All results below come from a machine-learned surrogate that estimates what the named method would give; none is a calculation or measurement. Some random noise has been added.

Note that the ML-HSE06 defect-pair binding energy (all species neutral, positive for attraction) for a pair of adjacent defects in 1L WSe₂ comprising Ta occupying one W site and a single Cr adatom is 1.9 eV.
The E_b (neutral pair from neutral constituents, isolated defects minus complex) for an aluminum interstitial complexed with a molybdenum interstitial (Alᵢ–Moᵢ) in zinc-blende GaSb (F4̄3m), according to ML-HSE06, is 1.1 eV.
In ML-r2SCAN+rVV10, the work of separation (relaxed separated slabs minus the joined interface, per unit area, with the impurity on its preferred side) associated with Bi(0001) deposited over 9.0 atoms of Cr per square nanometre on bixbyite-structured In₂O₃(110) (remark: this method failed a lab check: a work of adhesion's change between two substrates) is 1.8 J/m².
With exchange and correlation described by ML-r2SCAN, the interface segregation energy (referenced to the dopant inside the semiconductor, negative if the best interface site attracts it) for Ge occupying one Si site at the interface of LaZn₄ on Si(100) (remark: an idealized interface) is -0.2 eV.
Property: E_bind (neutral defects, positive = bound); system: F on Te's site next to Li on Zn's site in ZnTe (F-43m); ML-HSE06 value: 2.6 eV.
Density functional theory with ML-r2SCAN puts the segregation energy (minimum dopant energy over interface sites minus its energy within the semiconductor) for the Ni_i defect at the interface of Si(110) with an overlayer of HfOs (remark: an idealized interface) at -1.53 eV.
Using ML-r2SCAN, we find that the interface segregation energy for an extra Ru atom between lattice sites at the boundary between Si(100) and a film of RhGe (MnP type) (remark: an idealized interface) is -2.4 eV.
For reference, the ML-r2SCAN work of separation (relaxed, with the impurity staying on whichever surface gives the lower energy) for the Fe(110)/CaO(001) boundary decorated with 6.1 atoms/nm² of F (remark: not checked against measurements) is 0.66 J/m².
We consider the complex formed by Pt in an interstitial position and a Ti-for-Si substitution in O4SiZr (I4_1/amd), for which the ML-HSE06 Eb for neutral pair from neutral constituents (positive means attraction) is 1.7 eV.
The short answer is that the ML-HSE06 binding energy Eb (energy released on pairing) for neutral defects for Ga-site Y neighboring interstitial Fe in zinc-blende GaP (F-43m) is about 0.62 eV.
The short answer is that the ML-HSE06 E<sub>b</sub> (neutral pair from neutral constituents, isolated defects minus complex) for a cadmium–bromine defect pair (Cd<sub>Ge</sub>–Br<sub>Si</sub>) in zinc-blende Si<sub>0.5</sub>Ge<sub>0.5</sub> (ordered alloy phase) is 2.6 eV.
Modelling the Cu(111)/Sr₂TiO₄(001) interface after the addition of a sheet density of 1.3e15 F atoms per cm² (remark: this method failed a lab check: a work of adhesion's change between two substrates) with ML-r2SCAN+rVV10, one finds that the relaxed work of separation is 1.7 J/m².
[ML-HSE06] The Eb (energy cost of separating the pair) for neutral defects for a nearest-neighbor Ni_Si–Ca_Si pair in zinc-blende Si0.5Ge0.5 (ordered arrangement of the alloy atoms) is 0.72 eV.
In ML-r2SCAN, the interface segregation energy (lowest-energy interface site minus semiconductor bulk site) associated with substitutional N on the Ge site at the junction of HfSi₂ and Ge(100) (remark: an idealized interface) is about -3.40 eV.
